{"formula": "Hf21Bi8Sb3", "sg": "Pm", "xc": "ML-DFT (r2SCAN)", "reflectivity at the dip [%]": 44.9}
{"formula": "Mo4GaTaC2", "sg": "I4/mmm", "xc": "ML-DFT (r2SCAN)", "reflectivity at the dip [%]": 48.3}